Calculated results with some random noise added

monoclinic HfO2, Nb on Hf's site next to Si on Hf's site | approximate HSE06 (remark: some electrons of Si_Hf(-2) may be the host's own) | pair binding energy (Nb_Hf(-1) + Si_Hf(-2) → Nb_Hf–Si_Hf(-3)) -0.22 eV
4H-SiC (space group P63mc), 1NN complex of S occupying one C site with B occupying one Si site | approximate HSE06 | binding energy at E_F = the valence band's top 2.03 eV
alpha-quartz SiO2, complex of a Ga_Si substitution and interstitial Li | approximate HSE06 (remark: Ga_Si–Li_i(-2) can rearrange into a lower defect; the host may rearrange around Ga_Si–Li_i(-2); some electrons of Ga_Si–Li_i(-2) may be the host's own; Ga_Si–Li_i can rearrange into a lower defect; the host may rearrange around Li_i(-1)) | complex binding energy for total charge -2 0.21 eV
corundum (Al2O3), Ge replacing an Al atom next to an O_i interstitial | approximate HSE06 | complex binding energy, Ge_Al(+1) + O_i(+1) → Ge_Al–O_i(+2) -0.32 eV